Estimated by a model fitted to DFT

surrogate r2SCAN+rVV10 run on Pm-3m NbO(100) on Fd-3m ZnCr2O4(100) (remark: this method failed a lab check: work of separation) finished: ideal work of separation (W_sep) = 3.4 J/m²
surrogate r2SCAN+rVV10 run on tetragonal Hf2Si(001) grown on hexagonal VB2(10-12) finished: ideal work of separation (W_sep) = 4.7 J/m²
surrogate r2SCAN+rVV10 run on fcc Ag(110) grown on trigonal HfS2(0001) (remark: this method failed a lab check: work of separation) finished: ideal work of separation (W_sep) = 0.8 J/m²
surrogate r2SCAN+rVV10 run on Ta(110)/RhSi(001) (FeSi type) stack (remark: this method has passed no lab check, and failed one on pairs that react) finished: separation work = 4.2 J/m²
surrogate r2SCAN+rVV10 run on tetragonal FePt(100) grown on stannite Cu2CdSnTe4(001) (remark: this method failed a lab check: work of separation) finished: ideal work of separation (W_sep) = 2.3 J/m²
surrogate r2SCAN+rVV10 run on tetragonal RbN3(100) grown on hexagonal MgTe(10-10) finished: ideal work of separation (W_sep) = 0.4 J/m²
surrogate r2SCAN+rVV10 run on cubic ScPt(110) grown on tetragonal CdGeAs2(110) (remark: this method failed a lab check: work of separation) finished: ideal work of separation (W_sep) = 1.9 J/m²
surrogate r2SCAN+rVV10 run on cubic ZnS(111)B grown on rhombohedral YI3(0001) finished: ideal work of separation (W_sep) = 0.3 J/m²
surrogate r2SCAN+rVV10 run on Fmmm Cs2P3(001) on 4H SiC(10-10) finished: ideal work of separation (W_sep) = 0.6 J/m²
surrogate r2SCAN+rVV10 run on fcc Cu(111) grown on kagome CoSn(0001) finished: ideal work of separation (W_sep) = 3.3 J/m²
surrogate r2SCAN+rVV10 run on tetragonal Mo3B2(110) grown on trigonal PtSe2(0001) finished: ideal work of separation (W_sep) = 2.2 J/m²
surrogate r2SCAN+rVV10 run on Al(111)/B-terminated MoB2(0001) (rhombohedral MoB2 type) stack (remark: this method has passed no lab check, and failed one on pairs that react) finished: separation work = 2.5 J/m²
surrogate r2SCAN+rVV10 run on CsCl-type SmRh(110) grown on hexagonal Pt2B(0001) finished: ideal work of separation (W_sep) = 3.4 J/m²
surrogate r2SCAN+rVV10 run on orthorhombic MgTi2O5(110) grown on rhombohedral MgPdF6(01-12) finished: ideal work of separation (W_sep) = 0.8 J/m²
surrogate r2SCAN+rVV10 run on hexagonal LaZn5(0001) grown on cubic SrTe(100) (remark: this method failed a lab check: work of separation) finished: ideal work of separation (W_sep) = 0.9 J/m²
surrogate r2SCAN+rVV10 run on Im-3m Li(100) on Pm-3m YbPd(110) finished: ideal work of separation (W_sep) = 1.3 J/m²
surrogate r2SCAN+rVV10 run on rock-salt KF(100) grown on orthorhombic Sb2Se3(100) finished: ideal work of separation (W_sep) = 0.2 J/m²
surrogate r2SCAN+rVV10 run on orthorhombic TiSi(210) grown on cubic MgPd(100) finished: ideal work of separation (W_sep) = 2.9 J/m²
surrogate r2SCAN+rVV10 run on tetragonal WSi2(001) grown on cubic ScB12(100) finished: ideal work of separation (W_sep) = 3.3 J/m²
surrogate r2SCAN+rVV10 run on Co(0001)/Al2SiO5(101) (andalusite type) stack (remark: this method failed a lab check: a work of adhesion's change between two substrates) finished: separation work = 1 J/m²
surrogate r2SCAN+rVV10 run on rock-salt LaBi(100) grown on orthorhombic Si2CN4(100) (remark: this method failed a lab check: work of separation) finished: ideal work of separation (W_sep) = 1 J/m²
surrogate r2SCAN+rVV10 run on rock-salt KI(110) grown on monoclinic TaON(100) finished: ideal work of separation (W_sep) = 0.4 J/m²
surrogate r2SCAN+rVV10 run on P21/m Ir4Si5(10-1) on P-3m1 CaZn2As2(0001) (remark: this method failed a lab check: work of separation) finished: ideal work of separation (W_sep) = 1.6 J/m²
surrogate r2SCAN+rVV10 run on tetragonal CoPt(100) grown on cubic KMgF3(100) (remark: this method failed a lab check: work of separation) finished: ideal work of separation (W_sep) = 0.9 J/m²